Estimates for ideal, clean interfaces

Task: estimate the estimated r2SCAN+rVV10 result for P42/mnm MoO2 (101) deposited on I4/mcm Ta2Si (112).
Answer: work of separation per unit area 3.9 J m⁻²

Q: What does estimated r2SCAN+rVV10 give for R-3m Sb2Te3 (0001) deposited on F-43m AlSb (111)A?
A: The work of separation per unit area is 0.6 J m⁻².

Task: estimate the estimated r2SCAN+rVV10 result for P-4m2 Si3Ge(210) [diamond structure (310)] on Fm-3m HgF2(100).
Answer: work of separation per unit area 3.2 J m⁻²

Q: What does estimated r2SCAN+rVV10 give for Pnma CaSnO3(010) on F-43m ZnSe(100)?
A: The work of separation per unit area is 1.2 J m⁻².

Q: What does estimated r2SCAN+rVV10 give for P-3m1 Co2AlSi2(11-20) on Fm-3m SrF2(110) (remark: this method failed a lab check: work of separation)?
A: The work of separation per unit area is 0.6 J m⁻².

Task: estimate the estimated r2SCAN+rVV10 result for Pm-3m LaMg (100) deposited on Fd-3m PrMg2 (110).
Answer: work of separation per unit area 1.6 J m⁻²

Q: What does estimated r2SCAN+rVV10 give for P63/mmc Co (10-11) deposited on P6/mmm MgB2 (10-11)?
A: The work of separation per unit area is 3.5 J m⁻².

Task: estimate the estimated r2SCAN+rVV10 result for the MnP-structured IrSi (011)–Cu (001) interface (remark: this method has passed no lab check, and failed one on pairs that react).
Answer: interface separation energy 3.1 J m⁻²